Fm-3m Mg2Si(110) on Pnnm FeSe2(010), fit 2 | ML-r2SCAN+rVV10 with HSE06 band edges | VBO (Mg2Si relative to FeSe2) 0.4 eV
hexagonal Mo3Fe4S3O16 (P6_3mc, no. 186) | ML-HSE06 | predicted band gap 2.4 eV
Fm-3m NaI(110) on P21/m ZrS3(001) | ML-r2SCAN+rVV10 with HSE06 band edges | VBO (NaI relative to ZrS3) 0.6 eV
P2_1/c Pd7Se2(001) grown on P-1 HfZrO4(001) [baddeleyite (001)] | ML-r2SCAN+rVV10 (remark: this method failed a lab check) | work per unit area to separate the interface into two free surfaces 1.2 J m⁻²
tetragonal AlPd6Se2 (I4mm, no. 107) | ML-r²SCAN | intrinsic resistivity at 300 K 79 μΩ cm
Sr2CaTl2CoF12 (Fmm2) | ML-r²SCAN | electron band mass 5 m_0
monoclinic Au4Rh3Nb3Yb (Cm, no. 8) | ML-r²SCAN (remark: without LO-TO splitting) | maximum zone-center phonon frequency (no LO-TO splitting) 223 1/cm
Fm-3m MgO(100)/R-3 La4Ti3O12(10-14) | ML-r2SCAN+rVV10 with HSE06 band edges | VBO (MgO relative to La4Ti3O12) 0.2 eV
tetragonal CoNi15Te4 (P4/mmm, no. 123) | ML-r2SCAN, quasi-harmonic to first order | mean linear thermal expansion coefficient at 300 K from r2SCAN 14 ppm/K
orthorhombic Te2SO4F6(001) surface (P2_12_12_1, no. 19), from the bulk band edges | ML-HSE06 | ionization energy 9.2 eV
NaAl(CO3)2 (C2/c), (100) surface | ML-r²SCAN | ionization energy 6.9 eV
Cu(111)/1L ZrS3 contact | ML-r2SCAN+rVV10 with HSE06 band edges (remark: this method failed a lab check) | Ec − EF at the interface 0.2 eV
interface between amorphous Si0.4Hf0.6O2 and InP | ML-r2SCAN with hybrid band edges (remark: a learned potential made the glass; this method failed a lab check) | conduction band discontinuity (Hf0.6Si0.4O2 minus InP) 3.3 eV
Al0.75In0.25N/ZnO heterojunction, (10−10) orientation, at the in-plane lattice constant of GaN | ML-HSE06 + SOC (remark: this method failed a lab check) | CBO (ZnO relative to In0.25Al0.75N) -0.4 eV
Ga0.8125Al0.1875As/Al0.75In0.25As heterojunction, (001) orientation, at the in-plane lattice constant of GaAs | ML-HSE06 + SOC (remark: this method failed a lab check) | VBO (Al0.1875Ga0.8125As relative to In0.25Al0.75As) 0.2 eV
P9Fe3Zn4 (Pm), (11-4) surface | ML-r²SCAN | surface formation energy 1.0 J m⁻²